Estimates, from a fitted model

ML-estimated band gap [eV]:
C5H10O3N1.2Br0.8: 5.09
NaPSe3: 2.16
Ga2Si0.94Ge0.06O5: 6.43
Pr(BiO2)3: 2.54
LiSrP: 2.10
Rb3Ga3Ge7Se20: 2.28
Ge0.97Sn0.03As2: 1.09
ErS4P2: 2.30
NaLi2GaBr6: 4.22
NaIn0.84Fe0.16O2: 2.83
La3Se2NO11: 4.28
Ba3PbTeO4: 1.89
In1.9Ga0.1HgSe4: 1.41
Ca5Ge2P6 (Pbam, no. 55): 1.16
Y2HoSbO7: 4.89
La0.97Ce0.03Si3N5: 4.51